Machine-learning estimates, not calculations

{"formula": "cubic YIr₂(110) deposited on fluorite CaF₂(110)", "xc": "ML-estimated r2SCAN+rVV10", "remark": "this method failed a lab check: work of separation", "work of separation W_sep [J m⁻²]": 1.16}
{"formula": "monoclinic Ir₄Si₅(001) deposited on trigonal SrMg₂Bi₂(101̄1)", "xc": "ML-estimated r2SCAN+rVV10", "remark": "this method failed a lab check: work of separation", "work of separation W_sep [J m⁻²]": 1.25}
{"formula": "I-42d CuInSe2(101) on F-43m TiNiSn(110)", "xc": "ML-estimated r2SCAN+rVV10", "work of separation W_sep [J m⁻²]": 1.9}
{"formula": "hexagonal BaAgP(0001) deposited on cubic CeO₂(111)", "xc": "ML-estimated r2SCAN+rVV10", "work of separation W_sep [J m⁻²]": 0.82}
{"formula": "hexagonal CdSe(101̄0) deposited on cubic PbS(100)", "xc": "ML-estimated r2SCAN+rVV10", "work of separation W_sep [J m⁻²]": 0.41}
{"formula": "CsCl-type PrHg(100) deposited on hexagonal Ho(101̄0)", "xc": "ML-estimated r2SCAN+rVV10", "work of separation W_sep [J m⁻²]": 2.47}
{"formula": "P4/mmm TiAl(101) on Pm-3m NbIr3(100)", "xc": "ML-estimated r2SCAN+rVV10", "work of separation W_sep [J m⁻²]": 5.59}
{"formula": "Fm-3m Rb2Se(110) on P41212 SiO2(100)", "xc": "ML-estimated r2SCAN+rVV10", "work of separation W_sep [J m⁻²]": 1.6}
{"formula": "fcc Al(100) deposited on orthorhombic PbCl₂(001)", "xc": "ML-estimated r2SCAN+rVV10", "remark": "this method failed a lab check: work of separation", "work of separation W_sep [J m⁻²]": 0.42}
{"formula": "tetragonal V₃B₂(110) deposited on bcc Mo(100)", "xc": "ML-estimated r2SCAN+rVV10", "work of separation W_sep [J m⁻²]": 5.19}
{"formula": "α-Ga(001) deposited on D022 NbGa₃(001)", "xc": "ML-estimated r2SCAN+rVV10", "work of separation W_sep [J m⁻²]": 2.33}
{"formula": "Hf(0001) in contact with Co2Si-type Ni₂Si(101)", "xc": "ML-estimated r2SCAN+rVV10", "remark": "this method has passed no lab check, and failed one on pairs that react", "work of separation W_sep [J m⁻²]": 4.46}